Values estimated by a neural network for real and hypothetical materials (not first-principles results).

[ML-r²SCAN] RbAlH2 (Cmcm): r2SCAN band gap before spin-orbit correction = 1.1 eV
[ML-r²SCAN] C18H20Nb8O2Pd (P-1): r2SCAN band gap before spin-orbit correction = 1.0 eV
[ML-r²SCAN] Y7Bi7BO26 (P3): r2SCAN band gap before spin-orbit correction = 1.0 eV
[ML-r²SCAN] Si13H15I3O3 (Cc): r2SCAN band gap before spin-orbit correction = 2.5 eV
[ML-r²SCAN] Si2H6PONSCl2 (P-1): r2SCAN band gap before spin-orbit correction = 4.5 eV
[ML-r²SCAN] YO(BrO3) (Aem2): r2SCAN band gap before spin-orbit correction = 3.5 eV
[ML-r²SCAN] Ag2TeO3 (Cc): r2SCAN band gap before spin-orbit correction = 2.1 eV
[ML-r²SCAN] LiInSnF6 (P-31c): r2SCAN band gap before spin-orbit correction = 3.6 eV
[ML-r²SCAN] CaPt(PO4)2 (C2/m): r2SCAN band gap before spin-orbit correction = 2.1 eV
[ML-r²SCAN] Na2Hg3Ge2Se8 (Aea2): r2SCAN band gap before spin-orbit correction = 1.3 eV
[ML-r²SCAN] Sr2YUS6 (R3): r2SCAN band gap before spin-orbit correction = 1.5 eV
[ML-r²SCAN] YMnFeO4 (P2_1/c): r2SCAN band gap before spin-orbit correction = 1.1 eV
[ML-r²SCAN] Gd4Lu12S21O3 (P21/m): r2SCAN band gap before spin-orbit correction = 1.6 eV
[ML-r²SCAN] KCrC8O8 (P4/mcc): r2SCAN band gap before spin-orbit correction = 2.0 eV
[ML-r²SCAN] Rb2TlBiF6 (R3): r2SCAN band gap before spin-orbit correction = 4.4 eV
[ML-r²SCAN] SbAu6BrO8F24 (Cmcm): r2SCAN band gap before spin-orbit correction = 1.3 eV
[ML-r²SCAN] Ba2ScF7 (P2_1/c): r2SCAN band gap before spin-orbit correction = 7.2 eV
[ML-r²SCAN] K2Li4Ge3Te3Se3O3 (P-1): r2SCAN band gap before spin-orbit correction = 2.1 eV
[ML-r²SCAN] Cs2LiGaF6 (P-3m1): r2SCAN band gap before spin-orbit correction = 7.5 eV
[ML-r²SCAN] Te6ZnO2F22 (P6_3mc): r2SCAN band gap before spin-orbit correction = 5.2 eV
[ML-r²SCAN] Sn6H6N2O (P6_3/mmc): r2SCAN band gap before spin-orbit correction = 1.3 eV
[ML-r²SCAN] Ba3In2Ge3O12 (Ia-3d): r2SCAN band gap before spin-orbit correction = 3.0 eV
[ML-r²SCAN] CsNaSnO3 (Pna2_1): r2SCAN band gap before spin-orbit correction = 3.0 eV
[ML-r²SCAN] Rb3TlO4 (Imm2): r2SCAN band gap before spin-orbit correction = 1.6 eV
[ML-r²SCAN] K3RbCu2H6 (P-3m1): r2SCAN band gap before spin-orbit correction = 1.9 eV
[ML-r²SCAN] FrMgInCl6 (P312): r2SCAN band gap before spin-orbit correction = 4.5 eV
[ML-r²SCAN] (H3O)SeO3F (Pnma): r2SCAN band gap before spin-orbit correction = 5.0 eV
[ML-r²SCAN] Fr2NaLaBr6 (Fm-3m): r2SCAN band gap before spin-orbit correction = 4.6 eV
[ML-r²SCAN] Cs2SrMgF6 (P-1): r2SCAN band gap before spin-orbit correction = 7.6 eV
[ML-r²SCAN] Ba2GeO4 (P2_1/m): r2SCAN band gap before spin-orbit correction = 4.6 eV
[ML-r²SCAN] Na3LaU2Se6 (C2/m): r2SCAN band gap before spin-orbit correction = 0.3 eV
[ML-r²SCAN] C10H16W2O8Pd (P1): r2SCAN band gap before spin-orbit correction = 2.7 eV